Output of a DFT surrogate for materials that may not exist (not first-principles results)

ML-r²SCAN run on CuTa2Re2N3 [P63/mmc, No. 194] finished: incompressibility = 327 GPa
ML-r²SCAN run on K2O2 [P63/mmc, No. 194], neutral K vacancy defect, in the potassium-rich limit finished: E_f = 2.44 eV
ML-r²SCAN+rVV10 run on HgCd4Mg3K4Cl20 [P-1, No. 2] finished: predicted E_gap = 3.17 eV
ML-r²SCAN run on Au8NiCu3Ga6Ca4 [R-3m, No. 166] finished: αV/3 at 300 K = 17.5 ×10⁻⁶ K⁻¹
ML-r²SCAN run on Ti5Ir6La [Immm], (112) surface finished: workfunction = 3.65 eV
ML-r²SCAN+rVV10 with HSE06 band edges run on ZrSiTe contact to ML MoSSe (Se side down) (remark: this method failed a lab check) finished: ΦBn = 1.32 eV
ML-HSE06+SOC run on Ga0.0625In0.9375As/In0.625Ga0.375As0.625Sb0.375 heterojunction, (110) orientation, at the in-plane lattice constant of InAs (remark: this method failed a lab check) finished: conduction band lineup (In0.625Ga0.375As0.625Sb0.375 measured from In0.9375Ga0.0625As) = 0.25 eV
ML-HSE06+SOC run on In0.4375Al0.5625Sb/In0.1875Al0.8125As0.1875Sb0.8125 on In0.4375Ga0.5625Sb(001) (remark: this method failed a lab check) finished: valence band lineup (In0.4375Al0.5625Sb measured from In0.1875Al0.8125As0.1875Sb0.8125) = 0.09 eV